Compound; Symmetry; Case; Method; Remark; Result
TaN-terminated TaN(11−21) (ε-TaN type)–CuPd(110) interface; -; -; ML-r2SCAN+rVV10; this method failed a lab check; interfacial work of separation 3.1 J/m²
Ba6Bi2Al4O15; No. 13; (101)-oriented surface; an ML model of the study of adsorption in HSE06+D4 (starting from r2SCAN's structures); -; energy of adsorption of OH from the D4-corrected HSE06 hybrid functional 0.4 eV
InAs2Se3; No. 164; neutral Se-site vacancy (V_Se), Se-rich; ML-r2SCAN+rVV10; -; E_f 1.3 eV
amorphous Y68Sc32 oxide; -; -; ML-r2SCAN+rVV10; a learned potential made the glass; formation energy relative to the pure elements -3.8 eV atom⁻¹
LaAu2Zn5; No. 71; (001)-oriented surface; ML-GGA-PBEsol; -; work function 3.6 eV
Al0.6Zr0.4O1.46N0.16 deposited on 4H-SiC; -; -; ML-r2SCAN with hybrid band edges; "a learned potential made the glass; this method failed a lab check"; conduction band offset (CBO, Al0.6Zr0.4O1.46N0.16 relative to 4H-SiC) 0.6 eV
yttrium; No. 225; isolated Ga solute atom; ML-r²SCAN; -; solution energy referenced to the solute's elemental chemical potential -0.9 eV
UTi4Nb2V2Ge3; No. 139; -; ML-r²SCAN; without LO-TO splitting; ω_max(Γ) 322 cm^-1
FeInO3; No. 194; -; ML-r²SCAN; -; high-frequency dielectric constant ε∞ (r2SCAN) 5.3
Mn3Co2Te3O2; No. 84; Mn vacancy hopping, ion charge: 2, path: the easiest; ML-r2SCAN on a learned potential's paths; -; activation energy for migration 0.9 eV
BaHfBi2; R-3m; -; ML-r2SCAN+rVV10; -; shear modulus of elasticity 28 GPa
berlinite-structured AlPO4(10−12)–Al(001) interface; -; -; ML-r2SCAN+rVV10; this method failed a lab check; interfacial work of separation 0.4 J/m²
TaN(10-10) [P-6m2]/NdOCl(001) [P4/nmm]; -; -; ML-r2SCAN+rVV10 with HSE06 band edges; "this method failed a lab check; 4f levels left out"; Schottky barrier to the conduction band 3.5 eV
Mg2SnSiP4; No. 82; -; ML-r²SCAN; without LO-TO splitting; ω_max(Γ) 448 cm^-1
NbCd on amorphous HfO2; -; -; ML-r²SCAN; a learned potential made the glass; W_sep (unrelaxed) 0.9 J/m²
NaZnAlS3; Cc; at 300 K; ML-r²SCAN; -; phonon thermal conductivity of the isotopically pure crystal 4 W/m·K
amorphous GeSeS (atomic ratio Ge:Se:S = 29:33:38); -; -; ML-HSE06; a learned potential made the glass; estimated bandgap without tail states 2.7 eV
Cu2TiSeO6; No. 182; -; ML-r2SCAN+rVV10; -; formation energy from the elements -1.4 eV atom⁻¹
BaBi4O7; No. 62; -; ML-HSE06; -; electronic contribution to the dielectric constant 4.6
InScSb2; No. 115; interstitial H (H_i); an ML model of the study of a defect (r2SCAN+rVV10, against HSE06's band edges); further charges may be stable; formation energy of the defect with the Fermi level at mid-gap, under growth conditions that favour it 1.5 eV
LaAs3O6; No. 4; -; ML-r²SCAN; -; estimated E_gap 3.7 eV
SrAl3Fe5Si4; No. 83; -; ML-r²SCAN; -; formation energy from the elements -0.3 eV atom⁻¹
Li5Mo3HfPt12Be49Zn2; No. 25; -; ML-r²SCAN; -; shear modulus of elasticity 136 GPa
UTcO2; No. 62; (102)-oriented surface; ML-r²SCAN; -; work function 3.2 eV
VSi3Bi8Se19; P21; -; ML-HSE06; -; estimated E_gap 1.5 eV
SrHfO3/AgTaO3 interface (substrate: PbTiO3(001)); -; -; an ML model of a dielectric-dependent hybrid+SOC; this method failed a lab check; barrier height for electrons going from SrHfO3 to AgTaO3 -2.1 eV
Co4Cu3Ga; No. 139; -; ML-r²SCAN; -; shear modulus of elasticity 66 GPa
amorphous Y–Sr–O–N (41.2 at.% Y, 4.1 at.% Sr, 32.3 at.% O and 22.4 at.% N); -; -; ML-r²SCAN; a learned potential made the glass; static dielectric constant ε0 20
Au2CdSiSe4; I-42m; -; ML-r²SCAN; -; high-frequency dielectric constant ε∞ (r2SCAN) 9
rock salt-structured NbC(110)–NiAl(110) interface; -; -; ML-r2SCAN+rVV10; this method failed a lab check; interfacial work of separation 3.5 J/m²
La3HfN4; Cmmm; neutral N vacancy, N-rich; ML-r²SCAN; -; E_f 3.4 eV
Hf2Co2H; No. 64; -; ML-r²SCAN; -; shear modulus of elasticity 43 GPa